Read every value below as a machine-learned estimate of what the stated method would give, not as a calculation or measurement. Some random noise has been added.

According to ML-estimated r2SCAN, the segregation energy per atom (most stable interface position minus a position inside the semiconductor) for the Pd_i defect at the junction of ZrPt3 and Ge(110) (remark: an idealized interface) equals -1.3 eV.
Note on the Pd interstitial at the interface between Rh2Sn (relaxed from COD 1522864) and Si(111) (remark: an idealized interface): interface segregation energy (referenced to the dopant inside the semiconductor, negative if the best interface site attracts it) with ML-estimated r2SCAN is -1.8 eV.
The table lists the ML-estimated r2SCAN dopant segregation energy (positive if the dopant prefers the semiconductor interior to every interface site) for one O atom in an interstitial position at the SiGe(001) face beneath a layer of HfGe (remark: an idealized interface) as -1.76 eV.
According to ML-estimated r2SCAN, the bulk-to-interface segregation energy for Mg on a host lattice site in the interfacial region of Y2In/Si(111) (remark: an idealized interface) equals -3.2 eV.
The ML-estimated r2SCAN data give the segregation energy (minimum dopant energy over interface sites minus its energy within the semiconductor) for the Bi-on-Ge substitution at the boundary between Ge(001) and a film of Pt3Sn (remark: an idealized interface) as about -1.3 eV.
The ML-estimated r2SCAN data give the segregation energy for a single Zn atom replacing Ge sitting between the Nb2AlC film and the Ge(110) surface (remark: an idealized interface) as about -1.4 eV.
For interstitial Sc at an interface site in the Re (hcp)/Ge(001) stack (remark: an idealized interface), the segregation energy per dopant atom at the ML-estimated r2SCAN level of theory is about -3.2 eV.
ML-estimated r2SCAN puts the segregation energy per atom (most stable interface position minus a position inside the semiconductor) for ScGe (CrB type) on Si(110) with the Nb interstitial at the interface (remark: an idealized interface) at -2.64 eV.
We consider In at a site normally held by Si at the interface between amorphous Hf2La2O7 and Si(001) (remark: an idealized interface; a learned potential made the glass), for which the ML-estimated r2SCAN interfacial dopant segregation energy is about -0.36 eV.
Q: What is the ML-estimated r2SCAN dopant segregation energy (best interface site relative to the semiconductor interior, negative if the interface is preferred) for substitutional Mg in the interfacial region of amorphous Nb0.9Ti0.1O2.45/SiGe(001) (remark: an idealized interface; a learned potential made the glass)? A: -2.6 eV.
For reference, the ML-estimated r2SCAN bulk-to-interface segregation energy for the Lu3Si5 (AlB2 type with ordered vacancies)/Ge(111) heterointerface hosting one Sc atom in an interstitial position (remark: an idealized interface) is about -2.46 eV.
For P occupying one Si site at the plane of contact between Ni3Ge (Cu3Au type) and SiGe(001) (remark: an idealized interface), the best-site segregation energy (interface minus semiconductor interior) expected from ML-estimated r2SCAN is -1.2 eV.
ML-estimated r2SCAN dopant segregation energy for the Nb interstitial sitting between the Hf5Si3 (Mn5Si3 type) film and the Si(111) surface (remark: an idealized interface): about -2.4 eV.
For the interfacial segregation energy (energy at the preferred interface site, taking the semiconductor interior as zero) for one Sb atom in place of a host Ge atom at the plane of contact between ErSi and Ge(110) (remark: an idealized interface), the ML-estimated r2SCAN value is -1.47 eV.
